triclinic Cu4O5F3 [P-1, No. 2] was studied in ML-r²SCAN+U, where its valence-band hole effective mass equals 3.3 m0.
Within ML-DFT (r2SCAN), (Ba,Pm)Ox-inserted amorphous SiO2/HfO2 (inserted cations: 75% Ba, 25% Pm) (remark: a learned potential made the glass; this method failed a lab check; the HfO2 is largely crystalline) is found to have a Vth shift of -1.193 V.
Within an ML model of the study of a defect (r²SCAN, against HSE06's band edges), a missing O atom in rhombohedral ErOCl [R-3m, No. 166] (remark: further charges may be stable) is found to have an E_form (mid-gap Fermi level, growth conditions favoring the defect) of -0.86 eV.
amorphous MgO-Al2O3-ZrO2-HfO2 (molar ratio 33.5:15.6:31.2:19.7) was studied in ML-r²SCAN+rVV10 (remark: a learned potential made the glass), where its density ρ equals 5.20 g cm⁻³.
Within ML-r²SCAN with hybrid band edges, a-Tb0.8Ti0.2O1.6 on a Si substrate (remark: a learned potential made the glass; this method failed a lab check; 4f levels left out) is found to have a conduction-band offset ΔEc (barrier for electrons) of 1.48 eV.
the B (10-11)/AlP (100) interface was studied in ML-r²SCAN+rVV10 (remark: this method failed a lab check), where its work per unit area to separate the interface into two free surfaces equals 2.93 J/m².
monoclinic Ca2CoNbO6 [P21/c, No. 14] was studied in ML-r²SCAN+U, where its bulk modulus K equals 191 GPa.
amorphous Si0.98Zr0.02O0.27N1.15 was studied in ML-DFT (r2SCAN) (remark: a learned potential made the glass), where its static k value equals 8.0.
Within ML-r²SCAN+rVV10 with HSE06 band edges, monolayer MoS2 on NbC(100) (remark: this method failed a lab check) is found to have an Ec − EF at the interface of 0.19 eV.
Within ML-DD-RSH-CAM, La-site Au in cubic La2Zr2O7 [Fd-3m, No. 227] (remark: further charges may be stable) is found to have a (0/-1) thermodynamic transition level above the valence band edge of 2.67 eV.
Within ML-RPBE, the (210) surface of SrRu3O9 [P21/m] is found to have a DFT (RPBE) adsorption energy for N* of 1.21 eV.
Within ML-DFT (r2SCAN), hexagonal ScPdP [P63mc, No. 186] is found to have an unscreened plasma frequency of 0.94 eV.
A dilute Rh solute in Al was studied in ML-DFT (r2SCAN), where its solution energy relative to the elemental solute equals -2.19 eV.
AuCu3-type LaBi3 was studied in ML-r²SCAN+rVV10, where its enthalpy of formation equals -0.64 eV atom⁻¹.
Within ML-r²SCAN with HSE06's shift, amorphous Te52Si30Ge10Sb8 (remark: a learned potential made the glass; this method failed a lab check) is found to have an estimated optical band gap (Tauc) of 0.92 eV.
Ge vacancy diffusion in tetragonal Cu2BeGeS4 [I-4, No. 82] (ion charge: 1, path: the easiest) was studied in ML-HSE06 on a learned potential's paths, where its migration barrier equals 1.43 eV.